Estimated by a model fitted to DFT

{"formula": "tungstenite (WS2)", "sg": "P63/mmc", "case": "1NN complex of Nb occupying one W site with a single Mo atom replacing W", "xc": "estimated HSE06", "binding energy for Mo_W(0) + Nb_W(-1) → Mo_W–Nb_W(-1) [eV]": -0.17}
{"formula": "rhombohedral perovskite LaAlO3", "case": "nearest-neighbor pair of a Li atom occupying an Al site and Ge substituting for La", "xc": "estimated HSE06", "energy released by the reaction Ge_La(+1) + Li_Al(+1) → Ge_La–Li_Al(+2) [eV]": 0.88}